Machine-learning estimates, not calculations

compound	theory	interfacial work of separation [J/m2]
Co2MnSi(110) (Fm-3m) covered by WC(10-11) (P-6m2)	ML-predicted r2SCAN+rVV10	4.1